1. hexagonal Sc7TaB16 (P6/mmm), neutral Sc-site vacancy (V_Sc), Sc-rich: ML-r2SCAN meta-GGA defect formation energy 4.84 eV
2. InRh3C2 (P6/mmm), neutral In vacancy, In-rich: ML-r2SCAN meta-GGA defect formation energy 1.35 eV